We used a machine-learned model to estimate what the named method would give for every value below; these are not calculations or measurements. Some random noise has been added.

Property: binding energy (cost of moving the two defects far apart, all species neutral); system: the nearest-neighbour configuration of an interstitial Pt atom and Sc substituting for Ga in Ga2O3; estimated HSE06 value: 1.0 eV.
As for an interstitial Ta atom bound to the vacancy-dopant cluster BeV in Ge, the interstitial detachment energy (cost of moving the added interstitial far from the cluster, all species neutral) with estimated HSE06 comes out at 3.6 eV.
Estimated r2SCAN | Ru(0001) on quartz-type GeO2(0001) with 0.85 ML of Cl trapped beneath the film (remark: not checked against measurements) | relaxed separation work (lower of the values for leaving the impurity on the film or on the substrate) | 0.02 J/m²
For the pair dissociation energy (energy needed to split the neutral pair into isolated neutral defects) of a single Si atom replacing As adjacent to C on the As sublattice in InGaAs2, estimated HSE06 yields 0.19 eV.
For a single B interstitial where amorphous La2O3 meets Ge(001) (remark: an idealized interface; a learned potential made the glass), estimated r2SCAN gives the best-site segregation energy as -3.0 eV.
[estimated HSE06] The binding energy (cost of moving the two defects far apart, all species neutral) for Cd occupying one Si site and Sb on the C sublattice side by side in 3C-SiC is 2.2 eV.
Question: For F at an interstitial site at the NiSi2 (fluorite type)/Ge(001) interface (remark: an idealized interface), what is the dopant segregation energy (positive if the dopant prefers the semiconductor interior to every interface site) in estimated r2SCAN? Answer: -1.0 eV.
The estimated HSE06 data give the pair dissociation energy (energy needed to split the neutral pair into isolated neutral defects) for the first-neighbour pair formed by Br occupying one Ge site and the W interstitial in Ge (Fd-3m) as 2.2 eV.
We report the estimated HSE06 defect-pair binding energy for the 1NN complex of a single Hf atom replacing Ga with an extra Li atom between lattice sites in InGaZnO4 (P2/m) (remark: all defects neutral) as 0.3 eV.
Entry for bixbyite Sc2O3 with one Ni atom in place of a host Sc atom sitting right next to one W atom in an interstitial position: estimated HSE06 complex binding energy (sum of the two neutral formation energies minus that of the neutral pair) = 3.61 eV.
The estimated r2SCAN functional places the segregation energy (energy change on moving the dopant from inside the semiconductor to its most stable interface site) for Bi occupying one Si site at an interface site in the Mo/Si(001) stack (remark: an idealized interface) at about -0.46 eV.
